Estimates for ideal, clean interfaces

zirconium dihydride (101) grown on copper aluminum disulfide (110); ML-estimated r²SCAN+rVV10 (remark: this method failed a lab check: work of separation); separation work 1.13 J m⁻²
Fm-3m Ca(111) on Pmmn TaNi3(100); ML-estimated r²SCAN+rVV10; separation work 2.64 J m⁻²
tantalum digermanide (10-10) grown on rubidium selenide (110); ML-estimated r²SCAN+rVV10 (remark: this method failed a lab check: work of separation); separation work 1.02 J m⁻²
monoclinic alumina(100) grown on RbHoS2(0001); ML-estimated r²SCAN+rVV10; separation work 0.19 J m⁻²
P6/mmm AlB2(10-12) on Pnma Nb2C(100); ML-estimated r²SCAN+rVV10; separation work 3.7 J m⁻²
molybdenum disilicide (101) grown on rhombohedral molybdenum disulfide (0001); ML-estimated r²SCAN+rVV10 (remark: this method failed a lab check: work of separation); separation work 0.43 J m⁻²
tantalum phosphide (103) grown on titanium(III) oxide (11-20); ML-estimated r²SCAN+rVV10; separation work 1.32 J m⁻²
Pnma Pt2Ge3(100) on Pm-3m TbZn(110); ML-estimated r²SCAN+rVV10; separation work 3.03 J m⁻²
zinc selenide (110) grown on Ba3P4(010); ML-estimated r²SCAN+rVV10; separation work 0.81 J m⁻²
I41md NbP(103) on R-3 Pd20Te7(11-20); ML-estimated r²SCAN+rVV10; separation work 2.48 J m⁻²
nickel monosilicide (011) grown on Cr3C(001); ML-estimated r²SCAN+rVV10; separation work 4.93 J m⁻²
P63/mmc Tl(10-11) on F-43m AlSb(110); ML-estimated r²SCAN+rVV10 (remark: this method failed a lab check: work of separation); separation work 0.65 J m⁻²